Estimated by a model fitted to DFT

Crystal & Method & Work of separation [J/m²] \\
\hline
tetragonal Ca$_{4}$As$_{2}$O(101) deposited on hexagonal BeO(10$\bar{1}$0) & ML-predicted r2SCAN+rVV10 & 1.26 \\